# ML estimates for known or invented materials (not first-principles results)

MgAl2FeAsSe4 (space group No. 1) | ML-r2SCAN shifted to the HSE06 gap | Abbe coefficient 7
Cs7Co4F15 (space group No. 14) | ML-r2SCAN+U shifted to the HSE06 gap | Abbe coefficient 72
Np(RaO4)Br (space group No. 14) | ML-r2SCAN shifted to the HSE06 gap | Abbe coefficient 16
C12H9SrN3O4 (space group No. 2) | ML-r2SCAN+rVV10 shifted to the HSE06 gap | Abbe coefficient 20